Estimated by a model fitted to DFT

α-quartz silica (P3221, #154), selenium–arsenic defect pair (Se_O–As_Si) by estimated DFT-HSE06 → complex binding energy (n-type limit, EF = Ec, positive if bound) 1.16 eV
wurtzite ZnO (P63mc), P on O's site next to Sc on Zn's site by estimated DFT-HSE06 (remark: shallow levels aren't counted) → (+2/+4) transition level above the valence band 0.02 eV
ordered Hf0.5Zr0.5O2 (Pc, #7), zinc–nitrogen defect pair (Zn_Zr–N_O), chemically ordered alloy by ML-estimated DFT-HSE06 (remark: shallow levels aren't counted) → (+3/+5) transition level above the valence band 0.91 eV
InGaZnO4 (IGZO) (P2/m, #10), magnesium–aluminum defect pair (Mg_Ga–Al_Zn), chemically ordered alloy by estimated DFT-HSE06 → complex binding energy (neutral defects, positive if bound) 2.99 eV